{"compound": "AuAlWO6", "space_group": "C2/m", "method": "ML-HSE", "predicted Eg [eV]": 2.70}
{"compound": "MgV2O6", "space_group": "Immm", "method": "ML-HSE", "predicted Eg [eV]": 3.58}
{"compound": "tetragonal BeB2SiO6", "space_group": "No. 137", "method": "ML-HSE", "predicted Eg [eV]": 8.21}
{"compound": "monoclinic Cu5TaO6", "space_group": "No. 15", "method": "ML-HSE", "predicted Eg [eV]": 2.39}
{"compound": "CsRbCO3", "space_group": "C2/c", "method": "ML-HSE", "predicted Eg [eV]": 5.43}
{"compound": "triclinic Ta6Al5V2Fe4Bi3Pt6", "space_group": "No. 2", "method": "ML-HSE", "predicted Eg [eV]": 0.64}
{"compound": "tetragonal GdSiPN4", "space_group": "No. 82", "method": "ML-HSE", "predicted Eg [eV]": 5.00}
{"compound": "monoclinic RbTaS3", "space_group": "No. 11", "method": "ML-HSE", "predicted Eg [eV]": 1.40}
{"compound": "TiPb2O4", "space_group": "P42/mbc", "method": "ML-evGW0", "predicted Eg [eV]": 3.35}
{"compound": "tetragonal Bi3InNb4O16", "space_group": "No. 119", "method": "ML-HSE", "predicted Eg [eV]": 3.59}
{"compound": "monoclinic Al2Si2O7", "space_group": "No. 12", "method": "ML-G0W0 with spin-orbit coupling", "predicted Eg [eV]": 8.79}
{"compound": "K2Rh2HfSe6", "space_group": "C2/m", "method": "ML-HSE", "predicted Eg [eV]": 1.75}
{"compound": "tetragonal Sr2CuO2Te", "space_group": "No. 123", "method": "ML-HSEsol", "predicted Eg [eV]": 0.69}
{"compound": "monoclinic Sc5Ti2Zn4Te9", "space_group": "No. 3", "method": "ML-HSE", "predicted Eg [eV]": 0.11}
{"compound": "Ba2ScGe2O7Cl", "space_group": "P4bm", "method": "ML-HSE", "predicted Eg [eV]": 5.54}
{"compound": "FeTeO4", "space_group": "P21/c", "method": "ML-HSE", "predicted Eg [eV]": 1.02}
{"compound": "monoclinic PdGeSiP3", "space_group": "No. 9", "method": "ML-HSE06 with spin-orbit coupling", "predicted Eg [eV]": 0.09}
{"compound": "Hf5Zr3N2", "space_group": "Immm", "method": "ML-HSE", "predicted Eg [eV]": 0.00}
{"compound": "orthorhombic SrMgGa2Si", "space_group": "No. 44", "method": "ML-HSE", "predicted Eg [eV]": 0.00}
{"compound": "orthorhombic CeAl2GeAs3S7", "space_group": "No. 40", "method": "ML-HSE", "predicted Eg [eV]": 1.78}
{"compound": "NiAl2O4", "space_group": "C2", "method": "ML-HSE", "predicted Eg [eV]": 4.70}
{"compound": "triclinic La2TaNb(PO4)4(SeO4)2", "space_group": "No. 1", "method": "ML-HSE", "predicted Eg [eV]": 4.36}
{"compound": "monoclinic Sc8O7", "space_group": "No. 13", "method": "ML-HSE", "predicted Eg [eV]": 0.00}
{"compound": "trigonal Nb3SI4O3", "space_group": "No. 156", "method": "ML-HSE06 with spin-orbit coupling", "predicted Eg [eV]": 0.99}